According to ML-r²SCAN+rVV10, ML ZrS3 contacted by Nb2CS2 has an unrelaxed work of separation W_sep of 0.29 J m-2.
At the ML-r²SCAN+rVV10 level, monolayer ZrS3 on Td-MoTe2 shows an unrelaxed work of separation W_sep of 0.29 J m-2.
According to ML-r²SCAN+rVV10, ML HfS2 contacted by Os (0001) has an unrelaxed work of separation W_sep of 1.40 J m-2.
According to ML-r²SCAN+rVV10, ML Sb2Te3 contacted by ZrSiSe has an unrelaxed work of separation W_sep of 0.31 J m-2.
At the ML-r²SCAN+rVV10 level, monolayer PbI2 on Ti(10-11) shows an unrelaxed work of separation W_sep of 2.92 J m-2.
At the ML-r²SCAN+rVV10 level, ML WSSe (Se side down) contacted by Rh (100) shows an unrelaxed work of separation W_sep of 1.38 J m-2.
At the ML-r²SCAN+rVV10 level, ML phosphorene contacted by NbS2 shows an unrelaxed work of separation W_sep of 0.36 J m-2.
According to ML-r²SCAN+rVV10, ML HfS2 contacted by ZrSiSe has an unrelaxed work of separation W_sep of 0.25 J m-2.
According to ML-r²SCAN+rVV10, monolayer Sb2Te3 on Re(0001) has an unrelaxed work of separation W_sep of 1.78 J m-2.
According to ML-r²SCAN+rVV10, ML WSi2N4 contacted by Fe (110) has an unrelaxed work of separation W_sep of 0.44 J m-2.
According to ML-r²SCAN+rVV10, ML ZrS3 contacted by Tl (0001) has an unrelaxed work of separation W_sep of 0.48 J m-2.
According to ML-r²SCAN+rVV10, monolayer MoSSe (S side down) on TiTe2 has an unrelaxed work of separation W_sep of 0.28 J m-2.
According to ML-r²SCAN+rVV10, ML GaS contacted by Pt (110) has an unrelaxed work of separation W_sep of 1.27 J m-2.
At the ML-r²SCAN+rVV10 level, monolayer WSe2 on Au(111) shows an unrelaxed work of separation W_sep of 0.62 J m-2.
At the ML-r²SCAN+rVV10 level, ML ZrS2 contacted by NiSi2 (110) shows an unrelaxed work of separation W_sep of 0.39 J m-2.
At the ML-r²SCAN+rVV10 level, monolayer Bi2Se3 on IrO2(110) shows an unrelaxed work of separation W_sep of 1.09 J m-2.
At the ML-r²SCAN+rVV10 level, monolayer ZrSe2 on Os(10-10) shows an unrelaxed work of separation W_sep of 1.67 J m-2.
At the ML-r²SCAN+rVV10 level, monolayer WSSe (Se side down) on HfSiS shows an unrelaxed work of separation W_sep of 0.30 J m-2.
At the ML-r²SCAN+rVV10 level, ML WS2 contacted by Nb2CS2 shows an unrelaxed work of separation W_sep of 0.33 J m-2.
According to ML-r²SCAN+rVV10, ML TiS3 contacted by graphite has an unrelaxed work of separation W_sep of 0.33 J m-2.
At the ML-r²SCAN+rVV10 level, ML h-BN contacted by NbS2 shows an unrelaxed work of separation W_sep of 0.29 J m-2.
According to ML-r²SCAN+rVV10, monolayer GeS on NbS2 has an unrelaxed work of separation W_sep of 0.40 J m-2.
According to ML-r²SCAN+rVV10, ML Bi2Se3 contacted by Ta (111) has an unrelaxed work of separation W_sep of 5.85 J m-2.
At the ML-r²SCAN+rVV10 level, ML PbI2 contacted by RhTe2 shows an unrelaxed work of separation W_sep of 0.21 J m-2.
At the ML-r²SCAN+rVV10 level, ML BiOCl contacted by Sb (01-12) shows an unrelaxed work of separation W_sep of 0.26 J m-2.
At the ML-r²SCAN+rVV10 level, ML MoSi2N4 contacted by Sb (01-12) shows an unrelaxed work of separation W_sep of 0.31 J m-2.
At the ML-r²SCAN+rVV10 level, ML MoSSe (S side down) contacted by Nb (110) shows an unrelaxed work of separation W_sep of 2.16 J m-2.
At the ML-r²SCAN+rVV10 level, ML MoS2 contacted by ZrTe2 shows an unrelaxed work of separation W_sep of 0.26 J m-2.
According to ML-r²SCAN+rVV10, ML ZrNCl contacted by AuIn2 (111) has an unrelaxed work of separation W_sep of 0.29 J m-2.
According to ML-r²SCAN+rVV10, ML HfSe2 contacted by RhTe2 has an unrelaxed work of separation W_sep of 0.28 J m-2.
At the ML-r²SCAN+rVV10 level, ML SnSe contacted by Pd (110) shows an unrelaxed work of separation W_sep of 3.11 J m-2.
At the ML-r²SCAN+rVV10 level, monolayer GeS on NbC(100) shows an unrelaxed work of separation W_sep of 0.83 J m-2.